Approximate values from a learned model for real and hypothetical materials (not calculations):

Li2(N2H4)(BH4)2 (P212121) by ML-r2SCAN+rVV10 => conduction-band effective mass 1.3 mₑ
triclinic Si14H32N2O8P2 (P-1) by ML-r2SCAN+rVV10 => conduction-band effective mass 2.0 mₑ
La2GeTe4 (I-42d) by ML-HSE06 with spin-orbit coupling where it matters, over all directions => conduction-band effective mass 0.4 mₑ
C12H14N2O3 (P-1) by ML-HSE06 with spin-orbit coupling where it matters, over all directions => conduction-band effective mass 6 mₑ
Am3AlO6 (Cmc21) by ML-r2SCAN+U => conduction-band effective mass 19 mₑ
CsLiSeBr6 (P312) by ML-r2SCAN+rVV10 => conduction-band effective mass 2.4 mₑ
Ag3TaTe2Se2 (Cmm2) by ML-r2SCAN+rVV10 => conduction-band effective mass 1.1 mₑ
CuSO4 (P-1) by ML-DFT-r2SCAN => conduction-band effective mass 19 mₑ
K3WOS3Cl (Pca21) by ML-r2SCAN+rVV10 => conduction-band effective mass 2.5 mₑ
monoclinic Fe2BrCl3 (P21/m) by ML-r2SCAN+U+rVV10 => conduction-band effective mass 9 mₑ
trigonal Cs4BaP6O18 (P31c) by ML-DFT-r2SCAN => conduction-band effective mass 0.5 mₑ
Na3Ra2UO6 (C2/m) by ML-r2SCAN+U => conduction-band effective mass 2.1 mₑ
monoclinic Zn2Ta2VO8 (C2/c) by ML-r2SCAN+U => conduction-band effective mass 4 mₑ
orthorhombic SrBiO2Cl (Cmcm) by ML-DFT-r2SCAN => conduction-band effective mass 0.8 mₑ
triclinic Cs3KLi2F6 (P-1) by ML-DFT-r2SCAN => conduction-band effective mass 0.5 mₑ
monoclinic LiNb3O5F6 (C2/c) by ML-DFT-r2SCAN => conduction-band effective mass 2.2 mₑ